Within ML-r2SCAN+U, Y6Ti2Si4O21 (P63/m, hexagonal) is found to have a hole effective mass m_h* of 5.7 m_0.

Within ML-r²SCAN, Ag2IrF6 (Cm) is found to have a hole effective mass m_h* of 6.7 m_0.

C4H8InF4CuO (P21/c, monoclinic) was studied in ML-r2SCAN+rVV10, where its hole effective mass m_h* equals 10.2 m_0.

Cs2Sn(NH2)6 (P-3, trigonal) was studied in ML-r2SCAN+rVV10, where its hole effective mass m_h* equals 4.2 m_0.

CuYF6 (C2/m, monoclinic) was studied in ML-r2SCAN+rVV10, where its hole effective mass m_h* equals 9.5 m_0.

Within ML-r²SCAN, CsRhF5 (Immm, orthorhombic) is found to have a hole effective mass m_h* of 5.3 m_0.

W3S7 (P1, triclinic) was studied in ML-r2SCAN+rVV10, where its hole effective mass m_h* equals 1.26 m_0.

Within ML-r2SCAN+rVV10, C10H9BrN4S (P-1) is found to have a hole effective mass m_h* of 7.3 m_0.

Within ML-r²SCAN, RbSrPrO3 (Cmcm, orthorhombic) is found to have a hole effective mass m_h* of 3.13 m_0.

C21H13BrO (P31m) was studied in ML-r2SCAN+rVV10, where its hole effective mass m_h* equals 7.8 m_0.

Cu4GeS4 (P21/c, monoclinic) was studied in ML-r²SCAN, where its hole effective mass m_h* equals 1.06 m_0.

Within ML-r²SCAN, LiPbPuO5 (C2/c, monoclinic) is found to have a hole effective mass m_h* of 3.01 m_0.